Task: estimate the ML-r2SCAN meta-GGA result for the (0001) facet of V4Cd3NiO14 [No. 166].
Answer: surface energy per unit area 0.68 J m⁻²

Q: What does ML-r2SCAN meta-GGA give for the (111) facet of BePt [No. 221]?
A: The surface energy per unit area is 1.93 J m⁻².

Q: What does ML-r2SCAN+rVV10 give for the (0001) facet of Mn5Te8 [No. 164]?
A: The surface energy per unit area is 0.31 J m⁻².

Task: estimate the ML-r2SCAN meta-GGA result for the (111) facet of ordered In2Se0.5Te2.5 [No. 59].
Answer: surface energy per unit area 0.20 J m⁻²

Task: estimate the ML-r2SCAN meta-GGA result for the (111) facet of GaZr4C2 [No. 63].
Answer: surface energy per unit area 2.04 J m⁻²

Q: What does ML-r2SCAN meta-GGA give for the (010) facet of GaB15Sb8P8 [No. 5]?
A: The surface energy per unit area is 1.34 J m⁻².

Task: estimate the ML-r2SCAN meta-GGA result for the (110) facet of Fe2Hf3Si6 [No. 216].
Answer: surface energy per unit area 1.78 J m⁻²

Q: What does ML-r2SCAN+rVV10 give for the (10-10) surface of CsYS2 [P63/mmc]?
A: The surface energy per unit area is 0.57 J m⁻².

Task: estimate the ML-r2SCAN meta-GGA result for the (010) facet of Zr3GaN5 [No. 8].
Answer: surface energy per unit area 1.70 J m⁻²

Task: estimate the ML-r2SCAN meta-GGA result for the (100) facet of Ni3Cu2Co20Li25 [No. 17].
Answer: surface energy per unit area 0.83 J m⁻²

Q: What does ML-r2SCAN meta-GGA give for the (01-11) surface of Mg4Nb2N [P-3m1]?
A: The surface energy per unit area is 1.15 J m⁻².

Task: estimate the ML-r2SCAN+rVV10 result for the (110) facet of TaCuTl2Te4 [No. 15].
Answer: surface energy per unit area 0.24 J m⁻²